Calculated results with some random noise added

wurtzite ZnO, diffusion of the S_{O}-V_{O} complex, +2 charge state by approximate HSE06 hybrid DFT => migration barrier within the (0 0 1) plane 1.75 eV